Crystal	Symmetry	System	Functional	Remark	Result
Co–Zr–B metallic glass (66 at.% Co, 12 at.% Zr and 22 at.% B)	-	-	ML-DFT (r2SCAN)	a learned potential made the glass	density 8.0 g/cm³
Y8As3OSe4	R-3m	-	ML-DFT (r2SCAN)	-	plasma energy 3.3 eV
RhPtAuIn	P1	-	ML-DFT (r2SCAN)	-	heat of formation -0.3 eV atom⁻¹
a-As–Te–Se (18 at.% As, 66 at.% Te and 16 at.% Se)	-	-	ML-r2SCAN+rVV10	a learned potential made the glass	ΔE_form 0.1 eV atom⁻¹
MgCd7O8	P3m1	I replacing O (I_O)	ML-hybrid DFT (HSE06)	further charges may be stable	(0/+) charge transition level above the VBM 1.4 eV
film of cubic MgTe2 (100) on trigonal SrZn2P2 (10-11)	-	-	ML-r2SCAN+rVV10 with HSE06 band edges	-	valence band discontinuity ΔEv (positive if higher in MgTe2) -0.9 eV
RbAlCd2GeO6	Imm2	-	ML-DFT (r2SCAN)	-	hole eff. mass 3.2 m_e
RuCuZn6	I-4m2	-	ML-DFT (r2SCAN)	-	predicted bandgap 0.0 eV